Machine-learning estimates, not calculations

## bixbyite Y2O3, P_i migration, +5 charge state
surrogate DFT (r2SCAN) results
migration barrier: 2.7 eV